## LaClF2 (space group Cmcm)
ML-HSE06 results
predicted band gap: 6.79 eV

## Ba2TiO4 (space group P21/c)
ML-G0W0 with spin-orbit coupling results
predicted band gap: 6.51 eV

## B12H14Cl2I4N2Pb (space group P21/c)
ML-HSE06 results
predicted band gap: 3.52 eV

## CaZnS2 (space group Cmc21)
ML-HSE06 results
predicted band gap: 3.29 eV

## Y6P5F (space group C2/m)
ML-HSE06 results
predicted band gap: 0.00 eV

## GeSeBr2 (space group Pna21)
ML-HSE06 results
predicted band gap: 3.31 eV

## Ag2Th3Se6 (space group C2/m)
ML-HSE06 results
predicted band gap: 0.00 eV

## Mg2Al2SeN2O (space group P-43m)
ML-HSE06 results
predicted band gap: 3.22 eV

## Ag2VO2(SbO4) (space group C2/m)
ML-G0W0 with spin-orbit coupling results
predicted band gap: 3.17 eV

## CoRh3O6 (space group Pnma)
ML-HSE06 results
predicted band gap: 0.14 eV

## RbSbS3 (space group Pbcm)
ML-HSE06 results
predicted band gap: 2.35 eV

## CsZnScS3 (space group Pnma)
ML-HSE06 results
predicted band gap: 3.09 eV

## KLa5S8 (space group C2/m)
ML-HSE06 results
predicted band gap: 2.89 eV

## BaTi(PO4)2 (space group P-3m1)
ML-HSE06 results
predicted band gap: 3.97 eV

## Li6Ta2O7 (space group C2/c)
ML-GW (G0W0@r2SCAN) results
predicted band gap: 1.60 eV

## MnNiF4 (space group P21)
ML-HSE06 results
predicted band gap: 4.91 eV

## Sm3H5NaO4 (space group P21/c)
ML-HSE06 results
remark: 4f levels left out
predicted band gap: 3.10 eV

## Cd2SiTe4 (space group Fm-3m)
ML-G0W0 with spin-orbit coupling results
predicted band gap: 0.42 eV

## Cs7RbCr8Ag7As42Cl3 (space group P21/m)
ML-HSE06 results
predicted band gap: 0.54 eV

## Tl3Se2 (space group R-3m)
ML-HSE06 results
predicted band gap: 0.00 eV

## Zr10NiSnSb4 (space group I422)
ML-HSE06 results
predicted band gap: 0.00 eV

## K2Be2SbAs (space group P-6m2)
ML-HSE06 results
predicted band gap: 1.49 eV

## SnNi2Se3 (space group P3m1)
ML-HSE06 results
predicted band gap: 0.00 eV

## InAl4As5 (space group I-4m2)
ML-evGW0 results
predicted band gap: 2.45 eV